Within ML-r²SCAN+rVV10 shifted to the HSE06 gap, tetragonal AgLaTe2 (P4/mmm, tetragonal) is found to have a direct absorption onset at α = 1 μm⁻¹ of 1.74 eV.
Within ML-r2SCAN, cubic Sc4Ru7As6 (Im-3m, cubic) is found to have a R at λ = 633 nm of 52.4 %.